Neural-network predictions for known or invented materials (not calculations):

ML-DFT (r2SCAN) gives Y2GeAs (Amm2) a plasma frequency of 3.3 eV.
ML-DFT (r2SCAN) predicts that Ba7Tl3CoPt2 (R3m) has a plasma frequency of 1.4 eV.
ML-DFT (r2SCAN) predicts that Sm$_2$V$_6$Cr$_5$B$_{14}$ (R32) has a plasma frequency of 1.7 eV.
ML-DFT (r2SCAN) gives Ta$_2$Ti$_8$Ir$_5$Os$_5$ (P4/mmm) a plasma frequency of 3.9 eV.
ML-DFT (r2SCAN) predicts that Ir$_2$SiO$_7$ (C2/c) has a plasma frequency of 1.4 eV.
ML-DFT (r2SCAN) predicts that YZnSn$_2$ (P4/nmm) has a plasma frequency of 5.0 eV.
ML-r2SCAN+rVV10 predicts that La$_2$Nd$_3$ZnCoBi$_8$ (P$\bar{6}$m2) has a plasma frequency of 3.1 eV.
ML-DFT (r2SCAN) gives Ta$_8$Ti$_2$Zn$_3$Cu$_4$ (Imm2) a plasma frequency of 3.1 eV.